Estimated by a model fitted to DFT

With estimated r²SCAN, we obtain for O migration by the vacancy mechanism in Pt (Fm-3m) (fcc, on Pt's site, paired with a vacancy of Pt) a migration barrier of 0.92 eV.
With ML-estimated r²SCAN, we obtain for migration of the hafnium interstitial in zinc-blende GaAs (F-43m, #216) (+2 charge state) a migration barrier of 1.68 eV.
With ML-estimated r²SCAN, we obtain for migration of the zirconium interstitial in diamond-cubic Si (Fd-3m, #227) (+1 charge state) a migration barrier of 2.3 eV.
With estimated r²SCAN, we obtain for migration of the molybdenum interstitial in rutile GeO2 (P42/mnm, #136) (+3 charge state) a migration barrier of 2.18 eV.
Calculations on migration of the molybdenum interstitial in garnet Y3Al5O12 (Ia-3d, #230) (+4 charge state) with estimated r²SCAN yield a migration barrier of 1.5 eV.
With ML-estimated HSE, we obtain for migration of the gold interstitial in rutile TiO2 (P42/mnm, #136) (+2 charge state) a migration barrier of 0.59 eV.
With ML-r²SCAN, we obtain for migration of the indium interstitial in 4H-SiC (P63mc, #186) (+1 charge state) a migration barrier of 2.38 eV.
Calculations on vacancy-mediated nickel diffusion on the zinc sublattice in zinc-blende ZnSe (F-43m, #216) (neutral) with estimated r²SCAN yield a migration barrier of 1.55 eV.
Calculations on Sn migration by the interstitial mechanism in GaSb (F-43m) (zinc-blende, charge 0) with ML-r²SCAN yield a migration barrier of 0.82 eV.
Calculations on vacancy-mediated palladium diffusion on the nitrogen sublattice in rock-salt TiN (Fm-3m, #225) with surrogate r²SCAN yield a migration barrier of 3.38 eV.
Calculations on vacancy-mediated niobium diffusion on the scandium sublattice in bixbyite Sc2O3 (Ia-3, #206) (-1 charge state) with ML-predicted HSE yield a migration barrier of 3.33 eV.
Calculations on Si migration by the interstitial mechanism in HfZrO4 (Pc) (ordered ferroelectric, charge 0) with estimated HSE yield a migration barrier of 1.15 eV.
Calculations on vacancy-mediated tantalum diffusion on the zinc sublattice in zinc-blende ZnS (F-43m, #216) (+1 charge state) with estimated r²SCAN yield a migration barrier of 1.8 eV.
Calculations on Cu migration by the interstitial mechanism in MgO (Fm-3m) (rock-salt, charge 0) with ML-r²SCAN yield a migration barrier of 0.32 eV.
With ML-estimated HSE, we obtain for Ag migration by the interstitial mechanism in Al2O3 (C2/m) (θ-phase, charge +2) a migration barrier of 0.48 eV.
With ML-predicted HSE, we obtain for As migration by the interstitial mechanism in SrTiO3 (I4/mcm) (tetragonal, charge +3) a migration barrier of 1.12 eV.
With estimated r²SCAN, we obtain for migration of the boron interstitial in ordered zinc-blende In0.5Ga0.5As (P-4m2, #115) (+3 charge state) a migration barrier of 1.2 eV.
With ML-r²SCAN, we obtain for migration of the tantalum interstitial in ordered crystalline InGaZnO4 (P2/m, #10) (+3 charge state) a migration barrier of 1.15 eV.
Calculations on C migration by the vacancy mechanism in BeO (P63mc) (wurtzite, on O's site, paired with a vacancy of O, charge -2) with ML-estimated r²SCAN yield a migration barrier of 5.08 eV.
Calculations on migration of the platinum interstitial in zinc-blende BN (F-43m, #216) (+2 charge state) with surrogate r²SCAN yield a migration barrier of 2.15 eV.
With estimated r²SCAN, we obtain for vacancy-mediated chlorine diffusion on the carbon sublattice in diamond-cubic C (Fd-3m, #227) (-1 charge state) a migration barrier of 6.73 eV.
With estimated r²SCAN, we obtain for migration of the fluorine interstitial in fcc Ag (Fm-3m, #225) a migration barrier of 0.33 eV.
With ML-estimated HSE, we obtain for migration of the boron interstitial in tetragonal ZrO2 (P42/nmc, #137) (+1 charge state) a migration barrier of 1.37 eV.
With ML-predicted HSE, we obtain for I migration by the vacancy mechanism in HfO2 (P21/c) (monoclinic, on O's site, paired with a vacancy of O, charge +3) a migration barrier of 2.73 eV.